Values estimated by a neural network for materials that may not exist

ML-r2SCAN+rVV10 with HSE06 band edges gives a Tl(0001)/PbWO4(101) stack an n-type SBH of 1.5 eV.
ML-r2SCAN+rVV10 with HSE06 band edges gives Pt3Sn(111) on Sc2O3(110) (bixbyite structure) an n-type SBH of 2.9 eV.